{"compound": "a-Ca₀.₉Ti₀.₁O₁.₁ in contact with GaN", "method": "ML-r²SCAN with hybrid band edges", "remark": "a learned potential made the glass; this method failed a lab check", "electron injection barrier [eV]": 1.29}